According to ML-r²SCAN with HSE06 band edges, Sn_Nb in foordite tin niobate (remark: further charges may be stable) has a transition level above valence band (0/-1) of 0.4 eV.